{"formula": "interface of Al0.375Ga0.625As with GaAs0.6875P0.3125 on InP(001)", "xc": "ML-HSE06 + SOC", "remark": "this method failed a lab check", "conduction band offset Ec(second layer) − Ec(first layer) [eV]": -0.18}
{"formula": "interface of GaAs0.25Sb0.75 with AlSb on InAs0.75P0.25(001)", "xc": "ML-HSE06 + SOC", "remark": "this method failed a lab check", "conduction band offset Ec(second layer) − Ec(first layer) [eV]": 0.54}
{"formula": "interface of AlSb with In0.3125Al0.25Ga0.4375As0.4375Sb0.5625 on InP(001)", "xc": "ML-HSE06 + SOC", "remark": "this method failed a lab check", "conduction band offset Ec(second layer) − Ec(first layer) [eV]": -0.22}
{"formula": "AlP0.1875Sb0.8125/In0.875Al0.125As on GaSb(001)", "xc": "ML-HSE06 + SOC", "remark": "this method failed a lab check", "conduction band offset Ec(second layer) − Ec(first layer) [eV]": -1.00}
{"formula": "interface of AlAs0.75P0.25 with Al0.25Ga0.75As0.0625Sb0.9375 on GaAs(001)", "xc": "ML-HSE06 + SOC", "remark": "this method failed a lab check", "conduction band offset Ec(second layer) − Ec(first layer) [eV]": 0.19}
{"formula": "interface of Cd0.25Mg0.75S with GaAs on InP(001)", "xc": "ML-HSE06 + SOC", "remark": "this method failed a lab check", "conduction band offset Ec(second layer) − Ec(first layer) [eV]": -0.53}
{"formula": "interface of In0.8125Al0.125Ga0.0625As with GaAs0.1875Sb0.8125 on In0.8125Al0.1875As(001)", "xc": "ML-HSE06 + SOC", "remark": "this method failed a lab check", "conduction band offset Ec(second layer) − Ec(first layer) [eV]": 0.59}
{"formula": "interface of AlAs with AlAs0.875P0.125 on Ge(110)", "xc": "ML-HSE06 + SOC", "remark": "this method failed a lab check", "conduction band offset Ec(second layer) − Ec(first layer) [eV]": -0.03}
{"formula": "interface of InAs0.75P0.25 with GaSb on GaAs(110)", "xc": "ML-HSE06 + SOC", "remark": "this method failed a lab check", "conduction band offset Ec(second layer) − Ec(first layer) [eV]": 0.50}
{"formula": "interface of InAs0.375P0.3125Sb0.3125 with Al0.0625Ga0.9375As0.5625Sb0.4375 on In0.25Al0.75Sb(110)", "xc": "ML-HSE06 + SOC", "remark": "this method failed a lab check", "conduction band offset Ec(second layer) − Ec(first layer) [eV]": -0.02}
{"formula": "In0.3125Al0.625Ga0.0625As0.0625P0.9375/Al0.1875Ga0.8125P0.5Sb0.5 on InP(001)", "xc": "ML-HSE06 + SOC", "remark": "this method failed a lab check", "conduction band offset Ec(second layer) − Ec(first layer) [eV]": 0.27}
{"formula": "GaAs0.125Sb0.875/InP0.875Sb0.125 on GaSb(001)", "xc": "ML-HSE06 + SOC", "remark": "this method failed a lab check", "conduction band offset Ec(second layer) − Ec(first layer) [eV]": -0.32}